# Values estimated by a neural network for possibly hypothetical materials (not calculations)

ML-r2SCAN run on tetragonal AcYV2O8 in I-4m2 finished: ionic contribution to the dielectric constant = 7.8
ML-r2SCAN run on hexagonal K3ScGe2O7 in P6_3/mmc finished: ionic contribution to the dielectric constant = 7.0
ML-r2SCAN and r2SCAN+rVV10 run on rhombohedral Ac3SbS6 in R-3m finished: ionic contribution to the dielectric constant = 20.7
ML-r2SCAN run on BaNb2O6 in C2/m finished: ionic contribution to the dielectric constant = 13.0
ML-r2SCAN run on orthorhombic Bi3FeO6 in Cmc2_1 finished: ionic contribution to the dielectric constant = 37.3
ML-r2SCAN run on monoclinic Rb2MgH4 in C2/c finished: ionic contribution to the dielectric constant = 4.53
ML-r2SCAN and r2SCAN+rVV10 run on K2PdF4 in P4/mmm finished: ionic contribution to the dielectric constant = 2.30
ML-r2SCAN+U and HSE06 run on Ag2FeAlO4 in P-3m1 finished: ionic contribution to the dielectric constant = 5.6
ML-r2SCAN and HSE06 run on ZnC4N6 in Pnnm finished: ionic contribution to the dielectric constant = 1.45
ML-r2SCAN and r2SCAN+rVV10 run on triclinic Ge4Se3O in P1 finished: ionic contribution to the dielectric constant = 7.6
ML-r2SCAN run on monoclinic ZrW2O8 (zirconium tungstate) in C2/c finished: ionic contribution to the dielectric constant = 8.3
ML-r2SCAN and r2SCAN+rVV10 run on tetragonal Ga2AlAs3 in I-4m2 finished: ionic contribution to the dielectric constant = 1.84
ML-r2SCAN+U and HSE06 run on Te2GeO4 in Pnma finished: ionic contribution to the dielectric constant = 8.6
ML-r2SCAN+U and HSE06 run on α-manganese orthosilicate finished: ionic contribution to the dielectric constant = 6.3
ML-r2SCAN and HSE06 run on triclinic CuTa2O6 (copper(II) tantalate) in P-1 finished: ionic contribution to the dielectric constant = 10.3
ML-r2SCAN+U and HSE06 run on cubic NaMnF3 (sodium manganese trifluoride) in Pm-3m finished: ionic contribution to the dielectric constant = 14.7
ML-r2SCAN and r2SCAN+rVV10 run on tetragonal Ac2Si2S7 in P4_1 finished: ionic contribution to the dielectric constant = 6.5
ML-r2SCAN and r2SCAN+rVV10 run on monoclinic Si2AsS2 in Cc finished: ionic contribution to the dielectric constant = 1.32
ML-r2SCAN run on monoclinic LiLa2(CN2)2F3 in C2/c finished: ionic contribution to the dielectric constant = 10.1
ML-r2SCAN run on monoclinic MnAs4S7 in C2/m finished: ionic contribution to the dielectric constant = 102
ML-r2SCAN run on cubic K4Ga3Ge3O12I in P-43n finished: ionic contribution to the dielectric constant = 3.62
ML-r2SCAN and r2SCAN+rVV10 run on monoclinic RbBiBr4 in C2/c finished: ionic contribution to the dielectric constant = 5.2
ML-r2SCAN and r2SCAN+rVV10 run on Sr5SnTe6 in C2/m finished: ionic contribution to the dielectric constant = 11.7
ML-r2SCAN and HSE06 run on rhombohedral Zn2HfO4 in R3m finished: ionic contribution to the dielectric constant = 12.7